Machine-learning estimates, not calculations

P63/mmc C(0001) on P-3m1 SrMg2Sb2(0001); ML-estimated r2SCAN+rVV10 (remark: this method failed a lab check: work of separation); work of interfacial separation 0.27 J m-2
Cmcm ZrGe2(021) on Pm-3m PrHg(110); ML-estimated r2SCAN+rVV10; work of interfacial separation 1.99 J m-2
Cd(0001) deposited on Nb3B2(100); ML-estimated r2SCAN+rVV10; work of interfacial separation 2.31 J m-2
P4/mbm Hf3Ge2(111) on P63/mmc Ta2GaC(0001); ML-estimated r2SCAN+rVV10; work of interfacial separation 4.13 J m-2